| Compound | Space group | Theory | Predicted min. direct gap (incl. SOC) [eV] |
|---|---|---|---|
| NaHO | Pmmn | ML-r²SCAN+rVV10 | 4.22 |
| caesium hexafluoroaluminate | Fm$\bar{3}$m, no. 225 | ML-r2SCAN meta-GGA | 7.23 |
| Y$_{2}$GeBr$_{2}$ | R$\bar{3}$m, no. 166 | ML-r²SCAN+rVV10 | 0.72 |
| KTlHgBr$_{6}$ | P312, no. 149 | ML-HSE06 hybrid DFT | 2.45 |
| YPO4 | C2/c | ML-GW (G0W0@r²SCAN) | 8.89 |
| Li6WS6 | R-3 | ML-r2SCAN meta-GGA | 1.35 |
| KPt2(PO4)3 | R-3c | ML-HSE06 hybrid DFT | 3.30 |
| Ac$_{2}$SiCl$_{2}$ | R$\bar{3}$m, no. 166 | ML-r²SCAN+rVV10 | 0.76 |
| Hf$_{24}$ZrGe$_{7}$O$_{64}$ | P$\bar{4}$2m, no. 111 | ML-r2SCAN meta-GGA | 4.92 |
| Rb$_{2}$LiIrH$_{6}$ | P$\bar{3}$m1, no. 164 | ML-r2SCAN meta-GGA | 3.43 |
| MgGaInSe4 | I-4 | ML-HSE06 hybrid DFT | 2.44 |
| Y5AuS8 | I-4 | ML-r²SCAN+rVV10 | 1.75 |
| KSbSe$_{2}$ | C2/c, no. 15 | ML-HSE06 hybrid DFT | 1.72 |
| cubic pyrochlore cadmium niobate | - | ML-HSE06 hybrid DFT | 3.59 |
| CrTeO6 | R-3 | ML-r2SCAN meta-GGA | 1.51 |
| Sc$_{2}$IF$_{5}$ | P4/mbm, no. 127 | ML-r2SCAN meta-GGA | 3.08 |
| Mg$_{4}$MoWO$_{8}$ | P$\bar{3}$1c, no. 163 | ML-r2SCAN meta-GGA | 0.82 |
| KZnSb | P6$_{3}$/mmc, no. 194 | ML-r2SCAN meta-GGA | 0.82 |
| Na$_{2}$SrZn$_{2}$S$_{4}$ | C2/m, no. 12 | ML-GW (G0W0@r²SCAN) | 4.07 |
| MgThPt$_{2}$Sb$_{2}$ | I$\bar{4}$2d, no. 122 | ML-r2SCAN meta-GGA | 0.26 |
| MgIn$_{2}$Po$_{4}$ | I422, no. 97 | ML-HSE06 hybrid DFT | 0.07 |
| Th$_{3}$SbN$_{3}$ | R$\bar{3}$, no. 148 | ML-HSE06 hybrid DFT | 0.64 |
| Mg2PtSiO6 | C2/m | ML-r2SCAN meta-GGA | 2.57 |
| AmBr$_{2}$F | R3m, no. 160 | ML-r²SCAN+rVV10 | 0.40 |